The following values are all machine-learning estimates of the named functional's results, rather than calculations or measurements. Some random noise has been added.

Evaluating the total complex binding energy (summed formation energies of the neutral constituents minus that of the neutral cluster) for the vacancy-centred PMgV cluster in silicon with estimated HSE06 gives 4.00 eV.
System: the Sc_i defect at the buried interface of ScAs-covered Si(001) (remark: an idealized interface); functional: estimated r2SCAN; interfacial segregation energy: -2.0 eV.
In this work, the defect binding energy (pair and separate parts all uncharged, positive means bound) for the Co_i defect as a nearest neighbour of a vacancy on the Al sublattice in rhombohedral LaAlO3 at the estimated HSE06 level is 8.74 eV.
The predicted defect-defect binding energy for quartz-type GeO2 with the Hf-on-Ge substitution sitting right next to a vacancy left by a missing Ge atom (remark: all defects neutral), using estimated HSE06, is 2.77 eV.
The short answer is that the estimated HSE06 binding energy (separated minus paired, all defects neutral) for Mo at an interstitial site in the first coordination shell of an interstitial W atom in SnO is about 0.1 eV.
With exchange and correlation described by estimated HSE06, the interstitial binding energy (relative to the existing neutral cluster and a distant neutral interstitial, positive if bound) for the complex formed when an interstitial S atom joins a single BeV defect in Si is 6.0 eV.
